junction between PbHfxSn1−xO3 (x = 0.5) and BiLuO3 on La0.5Y0.5AlO3(001) by an ML model of a dielectric-dependent hybrid + SOC (remark: this method failed a lab check) → conduction band offset of BiLuO3 with respect to PbHf0.5Sn0.5O3 0.98 eV